Machine-learning estimates, not calculations

{"formula": "monoclinic Ga2O3", "case": "P_O substitutional defect in the first coordination shell of one Li atom in an interstitial position", "xc": "ML-estimated HSE06", "remark": "shallow levels aren't counted", "location of ε(+4/+2) above the valence band edge [eV]": 1.47}
{"formula": "α-Al2O3", "case": "nearest-neighbour configuration of Ga at a site normally held by Al and substitutional Ta on the Al site", "xc": "ML-predicted HSE06", "remark": "shallow levels aren't counted", "location of ε(0/-1) above the valence band edge [eV]": 6.76}